Estimated by a model fitted to DFT

Compound & Symmetry & Case & Method & Migration barrier [eV] \\
\hline
Si & Fd-3m & migration of interstitial tantalum, diamond-cubic, charge +2 & ML-r2SCAN & 2.35 \\